(Tb,Cs)Ox-inserted amorphous SiO₂/HfO₂ (inserted cations: 75% Tb, 25% Cs) by ML-DFT (r2SCAN) (remark: a learned potential made the glass; this method failed a lab check; the HfO2 is largely crystalline) => gate threshold voltage shift -0.76 V
In0.5625Al0.25Ga0.1875As/Zn0.125Cd0.875S on GaSb(001) by ML-HSE06 + SOC (remark: this method failed a lab check) => VBO (In₀.₅₆₂₅Al₀.₂₅Ga₀.₁₈₇₅As − Zn₀.₁₂₅Cd₀.₈₇₅S) 1.1 eV
Cl impurity in Au at T = 850 K by ML-DFT (r2SCAN) => Gibbs energy of GB segregation -0.5 eV
CaY4Al6O16 in C2/m, neutral O vacancy, O-rich by ML-DFT (r2SCAN) => ΔEf 6.5 eV
1T-TaS₂–ML α-In₂Se₃ (tetrahedral In down) interface by ML-r²SCAN+rVV10 with HSE06 band edges (remark: this method failed a lab check) => electron injection barrier 1.1 eV
Li₃RhH₄ in Cmcm, orthorhombic by ML-DFT (r2SCAN) => conduction-band effective mass 0.26 mₑ
GeB₂O₅(011) surface in P2₁/c, monoclinic by ML-DFT (r2SCAN) => surface energy per unit area 0.5 J/m2
amorphous S₄₈Te₄₀Al₁₂ by ML-r²SCAN+rVV10 (remark: a learned potential made the glass) => E_form -0.2 eV/atom
Sr3Hf2Si4O14 in C2/c by ML-r²SCAN+U => conduction-band effective mass 1.1 mₑ
V₂O₅(001)/CuZn(110) interface by ML-r²SCAN+rVV10 (remark: this method failed a lab check) => work of interfacial separation per unit area 1.0 J/m2
amorphous Sc75Mg16Si9 oxide by an ML model of a learned potential => mass density (ρ) 3.7 g/cm³
Hf3Ag on amorphous Al2O3 by ML-DFT (r2SCAN) (remark: a learned potential made the glass; this method failed a lab check) => gate electrode EWF 3.7 eV
interface of Si₀.₁₂₅Ge₀.₈₇₅ with Si₀.₀₆₂₅Ge₀.₉₃₇₅ on Ge(001) by ML-HSE06 + SOC (remark: this method failed a lab check) => VBO (Si₀.₁₂₅Ge₀.₈₇₅ − Si₀.₀₆₂₅Ge₀.₉₃₇₅) 0.0 eV
BaMgSbF in P4/nmm, O on F's site by ML-hybrid DFT (HSE06) (remark: further charges may be stable) => (0/1-) charge transition level above the VBM 0.1 eV
NaB₃O₅ in Pna2₁, orthorhombic by ML-r²SCAN and HSE06 => static relative permittivity 5.4
Au₂O₃(100) [Fdd2] covered by CaMg₂Bi₂(0001) [P3̄m1] by ML-r²SCAN+rVV10 with HSE06 band edges => VBO (CaMg₂Bi₂ − Au₂O₃) 1.6 eV
Sr₄Ta₃VO₁₂ in Im3̄m, cubic by ML-DFT (r2SCAN) => intraband plasma frequency 2.3 eV
amorphous Si18Ge19S48Se15 by ML-r²SCAN+rVV10 (remark: a learned potential made the glass) => E_form -0.4 eV/atom
Ag₃Po₂ in Pmma, orthorhombic, neutral Ag vacancy (V_Ag), Ag-rich by ML-DFT (r2SCAN) => ΔEf 0.3 eV
TlCuSe₄(121) surface in Pm, monoclinic, from the bulk band edges by ML-r²SCAN+rVV10 => ionization potential 4.8 eV
BaSr3Ca4Ge4 in P-6m2 by ML-DFT (r2SCAN) => shear modulus G 23 GPa
Mg₅Ni₆Ag₄Si₁₆(511) surface in F4̄3m, cubic by ML-DFT (r2SCAN) => surface energy per unit area 1.1 J/m2
Rb₂CaBr₂Cl₄ in I4/mmm, tetragonal by ML-r²SCAN+rVV10 => hole mass 2.1 mₑ
FePd₁₀Pt₃ in Fm3̄m, cubic, palladium–iron anti-site defect pair, charge: 0 by ML-DFT (r2SCAN) => close anti-site pair energy 0.1 eV
MnSbSe₂F in bilayer form by ML-r²SCAN+rVV10 (remark: this method failed a lab check) => separation work 0.35 J/m2
amorphous SiO₂-SrO (molar ratio 61:39) by ML-DFT (r2SCAN) (remark: a learned potential made the glass) => predicted bandgap with tail states 4.3 eV
Y₄Zr₂Al₈Pd₃Au₃ in P4̄m2, tetragonal by ML-DFT (r2SCAN) => predicted band gap 0.0 eV
LiGe in Pnma by ML-DFT (r2SCAN) => orientation-averaged linear expansion coefficient α(300 K) 27 10⁻⁶/K
amorphous La₂O₃-Al₂O₃-SiO₂ (molar ratio 51.3:25.7:23) by an ML model of a learned potential => mass density (ρ) 5.0 g/cm³
ZrCuGe₂(100) surface in P4/nmm, tetragonal by ML-DFT (r2SCAN) => surface energy per unit area 1.8 J/m2
V₂RuIr in Amm2, orthorhombic by ML-r²SCAN, from the Fermi surface => direction-averaged plasma frequency 3.4 eV
ordered CrTe₁.₅S₀.₅ in P6̄m2, hexagonal by ML-hybrid DFT (HSE06) => predicted band gap 0.0 eV